Read every value below as a machine-learned estimate of what the stated method would give, not as a calculation or measurement. Some random noise has been added.

For the Al(001)-on-C40-structured TaSi$_2$(0001) interface carrying 5.1 atoms of carbon per square nanometre (remark: not checked against measurements), we find the estimated r2SCAN interfacial work of separation (both surfaces relaxed, impurity retained by the one that binds it more strongly) to be 2.05 J/m².
What does estimated r2SCAN give for the relaxed film-substrate work of separation of Cu$_3$Au(111) on Al-ended 211 MAX-structured Ti$_2$AlN(0001) with a sheet density of 1.4e15 nitrogen atoms per cm² between them (remark: not checked against measurements)? 0.3 J/m².
Turning to the interface between Cu(111) and X1 oxyorthosilicate-structured La$_2$SiO$_5$(100) containing hydrogen at 0.72 monolayer coverage (remark: this method failed a lab check: a work of adhesion's change between two substrates), the estimated r2SCAN+rVV10 work of separation (relaxed, with the impurity staying on whichever surface gives the lower energy) amounts to 0.6 J/m².
Our estimated r2SCAN+rVV10 estimate of the relaxed adhesion energy (work per area to split the interface, minimized over which surface keeps the impurity) for the Mo(110)/TaN-ended ε-Fe2N-structured Ta$_2$N(11-21) interface with boron impurities at 1.1e15 cm⁻² (remark: this method has passed no lab check, and failed one on pairs that react) is 5.0 J/m².
Based on estimated r2SCAN, the work of separation for the interface between Cu(111) and HfO$_2$(111) (baddeleyite type) containing oxygen at 14.4 atoms per nm² (remark: not checked against measurements) is estimated at about 0.2 J/m².
For the relaxed separation energy per unit area of Cu(001) on ruthenium diboride-structured RuB$_2$(110) with 5.7e14 atoms/cm² of chlorine where the two meet (remark: this method has passed no lab check, and failed one on pairs that react), estimated r2SCAN+rVV10 yields 0.7 J/m².
Within the estimated r2SCAN approximation, the work of separation after relaxation for Ag(001) on rock salt-structured HfC(001) with nitrogen at an areal density of 2.8 nm^-2 trapped beneath the film (remark: not checked against measurements) takes the value 0.87 J/m².
The estimated r2SCAN separation energy per unit area (after relaxation, impurity kept on the side that minimizes the energy) for an interface holding oxygen at an areal density of 10.3 nm^-2 between Re(0001) and rock salt-structured NbN(001) (remark: not checked against measurements) is 1.1 J/m².
The estimated r2SCAN result for the work of separation (relaxed, with the impurity staying on whichever surface gives the lower energy) of Cd(0001) on rock salt-structured HfC(001) with 3.7 atoms of chlorine per square nanometre between them (remark: not checked against measurements) is 0.68 J/m².
Using estimated r2SCAN, we find that the work of separation (relaxed, with the impurity staying on whichever surface gives the lower energy) for the interface between Ir(001) and zircon-structured YVO$_4$(100) containing boron impurities at 1.0e15 cm⁻² (remark: not checked against measurements) is 0.7 J/m².
The estimated r2SCAN data give the relaxed work of adhesion for Ni(001)/TiO2-ended cubic perovskite-structured BaTiO$_3$(001) with a sheet density of 8.8e14 titanium atoms per cm² between film and substrate (remark: not checked against measurements) as 2.99 J/m².
Property: impurity-modified work of separation; system: the interface between NiAl(110) and α-MoB-structured MoB(110) containing a sheet density of 8.1e14 chlorine atoms per cm² (remark: not checked against measurements); estimated r2SCAN value: 0.50 J/m².
